Estimates, from a fitted model

# ML-estimated specific resistance [μΩ cm]
intermetallic CeZn7Pd2: 32.0
Sr3Pd4Sn13: 51
tantalum zirconium germanide (Ta0.9Zr0.1Ge): 119
potassium aluminum gallium germanide (KAl0.99Ga0.01Ge): 342
SmFAs: 152
CaSiAu: 40.1
intermetallic ScV6Au6: 90
intermetallic RbSc: 40.0